Estimates, from a fitted model

# ML-estimated lattice constant c [Å]; ML-estimated heat conductivity [W/(m K)]; ML-estimated Debye temperature θ_D [K]; ML-estimated highest zone-center phonon frequency [THz]; ML-estimated fusion temperature [kelvin]
NdO$_4$Sb (space group #136) 7.0 7.3 434 22.5 2070
Cl$_5$K$_3$Mn (space group #140) 12.1 1.38 229 7.45 793
AsCrORu (space group #129) 9.5 7.1 351 15.4 1662
Sc$_{0.9}$Ni$_2$Nb$_{0.1}$ (space group #194) 9.7 15.9 401 9.85 1542
Na$_2$Zn$_{0.6}$Cu$_{0.4}$V$_2$O$_7$ (space group #113) 7.0 1.73 382 29.0 1066
Ca$_4$O$_6$Pd (space group #167) 11.5 2.38 478 18.2 2084
DyFeAsO (space group P4/nmm) 8.3 3.64 307 14.5 1827
Cl$_9$In$_2$Na$_3$ (space group #167) 21.1 0.93 176 9.39 645
Ag2LiCu2F7 (space group P-421m) 8.6 1.17 272 17.6 823
Tb$_2$Pd$_{0.4}$Fe$_{0.6}$Al$_4$Ge$_2$ (space group #139) 23.6 14.1 334 10.6 1438
O$_{32}$Sr$_2$Ta$_{15}$ (space group #148) 13.0 2.55 410 23.6 2089
Cl$_9$Ni$_3$Tm (space group #155) 18.7 1.46 212 11.0 931
CuAl$_{0.7}$Ga$_{0.3}$Te$_2$ (space group #122) 12.6 3.71 229 9.53 1171
LiSSb (space group #129) 9.6 8.3 252 10.9 880
B$_2$Ce$_3$Co$_2$N$_3$ (space group #139) 11.5 4.93 398 26.7 1905
Ge$_6$Rh$_6$Yb (space group #191) 6.0 12.5 356 9.50 1627
WS0.45Se1.55 (space group P63/mmc) 14.9 29.3 237 12.0 1615
Bi$_{0.72}$Al$_{0.28}$O$_2$ (space group #136) 8.5 6.7 406 21.8 1409
Ba2CuGe2OS6 (space group P-421m) 6.7 0.95 251 21.4 1242
Ni0.6Cr2.4Pb2Se2 (space group R-3m) 15.4 1.89 183 8.09 1120
Cs$_{0.96}$Rb$_{0.04}$PrSeS (space group #166) 28.2 1.46 213 6.82 1675
Ho$_{10.8}$RuAl$_{2.2}$ (space group #194) 10.2 0.87 208 6.51 1331
Gd2OCl (space group R-3m) 17.6 2.62 260 9.82 1807